Calculated results with some random noise added

## Hf0.5Zr0.5O2 in hafnia's polar orthorhombic form, with Hf and Zr in alternate (001) planes, La on Hf's site next to Ti on Hf's site
approximate HSE06 results
binding energy for E_F pinned at mid-gap: 0.4 eV